Rough figures, taken from calculations and perturbed at random

With approximate HSE06, we obtain for substitutional Hf on the Zr site and one F atom in an interstitial position side by side in monoclinic ZrO2 (P21/c) (remark: Hf_Zr–F_i can rearrange into a lower defect; F_i can rearrange into a lower defect) a binding energy of the pair in charge state -1 of 0.24 eV.